ML-r²SCAN+rVV10 predicts that Ag$_{2}$HfNd$_{6}$Se$_{14}$Si (space group P6$_{3}$, no. 173) (at T = 300 K) has a lattice contribution to the thermal diffusivity of 0.7 mm²/s. ML-r²SCAN predicts that AgS$_{2}$Sc (space group Pmc2$_{1}$, no. 26) (at T = 300 K) has a lattice contribution to the thermal diffusivity of 0.6 mm²/s. ML-r²SCAN predicts that Al$_{2}$Ge$_{3}$Na$_{2}$O$_{10}$ (space group Fdd2, no. 43) (at T = 300 K) has a lattice contribution to the thermal diffusivity of 0.8 mm²/s. ML-r²SCAN predicts that BaF$_{10}$Hg$_{2}$Zn$_{2}$ (space group P31m, no. 157) (at T = 300 K) has a lattice contribution to the thermal diffusivity of 0.4 mm²/s. ML-r²SCAN+U gives Mn(PO4)H (space group P-1) (at 300 K) a lattice contribution to the thermal diffusivity of 1.8 mm²/s. ML-r²SCAN+rVV10 predicts that ordered Hf$_{0.5}$Ti$_{0.5}$S$_{3}$ (space group Pm, no. 6) (at T = 300 K) has a lattice contribution to the thermal diffusivity of 4 mm²/s. ML-r²SCAN gives AsFO$_{4}$Zr (space group C2/m, no. 12) (at T = 300 K) a lattice contribution to the thermal diffusivity of 2.0 mm²/s. ML-r²SCAN+rVV10 predicts that CuPbS$_{3}$Y (space group P$\bar{1}$, no. 2) (at T = 300 K) has a lattice contribution to the thermal diffusivity of 0.5 mm²/s.